Rough figures, taken from calculations and perturbed at random.

Checked the approximate r2SCAN+rVV10 with HSE06 band edges conduction band offset ΔE_c (positive if lower in InSe) for a bilayer with antimonene on top of InSe and got about 0.72 eV.
In the case of the Ge–Ti complex (Ge_Al–Ti_Al) in corundum (alumina), the E_b (energy released on pairing) for Ge_Al¹⁻ + Ti_Al⁰ ⇌ (Ge_Al–Ti_Al)¹⁻ from approximate HSE06 is about 0.34 eV.
Approximate r2SCAN (Ansatz, on a learned potential's structure, coarse mesh) per-defect segregation energy for a Σ5(310) GB in W with interstitial C at site 1: about -3.0 eV.
The short answer is that the approximate r2SCAN unrelaxed W_ad for Al₃Re/a-Al₂O₃ (remark: a learned potential made the glass) is 2.24 J/m².
Evaluating the E_b (energy released on pairing) for Fermi level in the middle of the gap for the As–Li complex (As_N–Li_Ga) in gallium nitride (remark: As_N–Li_Ga can rearrange into a lower defect) with approximate HSE06 gives about 1.24 eV.
Based on approximate HSE06+SOC, the valence band offset ΔE_v (positive if lower in InAs) for an In₀.₅₆₂₅Al₀.₄₃₇₅As₀.₅₆₂₅Sb₀.₄₃₇₅/InAs heterostructure, (110) orientation, at the in-plane lattice constant of InAs is estimated at -0.03 eV.
If approximate HSE06 is used for beryllium substituted for gallium or indium at the interface between In₀.₂₅Ga₀.₇₅N and the GaN(0001) substrate (2.85×10¹⁴ per cm²), the resulting interfacial segregation energy relative to bulk GaN is -0.25 eV.
Approximate HSE06 puts the E_m (3D) for Ni migration by the interstitial mechanism in Cu2O (Pn-3m, cuprite, charge +1, unpaired electrons: 1) at about 0.18 eV.
Property: E_b (energy released on pairing) for neutral defects; system: the B–Ga complex (B_Si–Ga_Si) in zincblende Si₀.₅Ge₀.₅ (an ordered alloy) (remark: B_Si–Ga_Si(-2) can rearrange into a lower defect; B_Si(-1) can rearrange into a lower defect); approximate HSE06 value: -0.26 eV.
In the approximate HSE06+SOC description of an amorphous Ti₀.₅₀(Si,Ge)0.50 contact to Si₀.₅Ge₀.₅ (sample 3) with one Ge atom in the film (site 3, coordinated to 5 Ti and 2 Ge) replaced by As, the segregation energy E_seg from the bulk is about -1.7 eV.
The approximate HSE06 prediction for the E_b (energy released on pairing) for neutral defects of the vacancy–vacancy complex (V_As–V_Ga) in gallium arsenide (remark: v_As can rearrange into a lower defect; v_Ga can rearrange into a lower defect) is 3.39 eV.
System: a Ge/AlAs heterostructure, (110) orientation, at the in-plane lattice constant of AlAs (remark: this method failed a lab check: barrier for electrons); functional: approximate HSE06+SOC; conduction band offset ΔE_c (positive if lower in Ge): -0.2 eV.
